{"compound": "BaCo6Si3B3", "space_group": "No. 143", "method": "ML-r²SCAN", "formation energy [eV/atom]": -0.29}
{"compound": "HfPtCuAl", "space_group": "No. 216", "method": "ML-r²SCAN", "formation energy [eV/atom]": -0.77}
{"compound": "YAlSCl4", "space_group": "No. 82", "method": "ML-r2SCAN+rVV10", "formation energy [eV/atom]": -2.12}
{"compound": "BeTa2O5", "space_group": "No. 2", "method": "ML-r²SCAN", "formation energy [eV/atom]": -2.84}